Mg14TaPd3Rh4 (Amm2) | ML-DFT (r2SCAN) | product of electrical resistivity ρ and carrier mean free path λ 22.0 ×10⁻¹⁶ Ω m²